Q: What does ML-r2SCAN+U give for Co2YRhO6 [Pmc2_1, No. 26]?
A: The electron effective mass is 2.23 m_0.

Q: What does ML-r²SCAN give for Ta2SmRbO7 [P4/mmm, No. 123]?
A: The electron effective mass is 0.53 m_0.

Task: estimate the ML-r²SCAN result for RhSb3O8 [Pc].
Answer: electron effective mass 0.64 m_0

Q: What does ML-r²SCAN give for cesium phosphate [P2_13, No. 198]?
A: The electron effective mass is 0.46 m_0.

Task: estimate the ML-r2SCAN+U result for NbCrZnO4 [Imma, No. 74].
Answer: electron effective mass 1.29 m_0

Task: estimate the ML-r2SCAN+rVV10 result for Mo3HgSe6 [P2_1, No. 4].
Answer: electron effective mass 1.11 m_0

Q: What does ML-r2SCAN+U give for NiMn(PO4)2 [R3]?
A: The electron effective mass is 4.3 m_0.

Q: What does ML-r2SCAN+rVV10 give for TcMgO4F [P-1, No. 2]?
A: The electron effective mass is 8.0 m_0.

Q: What does ML-r²SCAN give for lithium aluminate [R-3m, No. 166]?
A: The electron effective mass is 0.51 m_0.

Q: What does ML-r2SCAN+rVV10 give for ordered BaNaTa0.5Nb0.5TiO6 [P-1, No. 2]?
A: The electron effective mass is 0.77 m_0.

Task: estimate the ML-r2SCAN+U result for Ba3Mo8O18 [Pc].
Answer: electron effective mass 12.7 m_0

Task: estimate the ML-HSE06 with spin-orbit coupling where it matters, over all directions result for InSbSe3 [Pnma, No. 62] (carriers: electrons).
Answer: electron effective mass 0.39 m_0